Task: estimate the ML-r²SCAN result for Al2TiO5 (Cmc21).
Answer: speed of sound (longitudinal) 9.42 km s⁻¹

Task: estimate the ML-r²SCAN+rVV10 result for the hexagonal Ti2GaC(0001)/rhombohedral MoS2(0001) interface.
Answer: shortest distance across the interface 2.39 Å

Q: What does ML-r²SCAN give for NbZnPd2 (#123)?
A: The R(650 nm) is 63.2 %.

Task: estimate the ML-r²SCAN result for Ba2RaBiN6 (#14).
Answer: cohesive energy with SOC 4.09 eV atom⁻¹

Task: estimate the ML-r²SCAN result for Li4Y3Si3O12Br (#218) (at a temperature of 300 K).
Answer: phonon thermal diffusivity D_ph 1.26 mm²/s

Task: estimate the ML-r²SCAN result for Ba2ZnMg3Ga4 (#115).
Answer: R(650 nm) 51.1 %

Task: estimate the ML-r²SCAN+U+rVV10 and HSE06 result for Cs2FeAgI2Cl4 (#15).
Answer: ionic contribution to the dielectric constant 4.48

Task: estimate the ML-r²SCAN result for AlMo3N5 (#123).
Answer: energy change from FM to the most stable non-FM ordering -9 meV per magnetic atom

Q: What does ML-r²SCAN give for CuNi2Mn3(AsO4)6 (P-3m1)?
A: The maximum local magnetic moment is 2.83 μ_B.

Task: estimate the ML-r²SCAN result for Ca2Re12P7 (#147).
Answer: lowest principal unscreened plasma frequency 1.46 eV

Q: What does ML-r²SCAN+rVV10 give for Ac4Zn4HgTe2Se9 (#160)?
A: The cohesive energy E_c is 4.03 eV atom⁻¹.

Task: estimate the ML-r²SCAN+rVV10 result for Mg6Sb2PSe3 (C2/m).
Answer: absorption cross section per unit volume of a small sphere in water from 400 to 700 nm 8.35 μm²/μm³